Sn2BaF6 (Pnnm)
functional: ML-HSE06
electronic permittivity: 2.65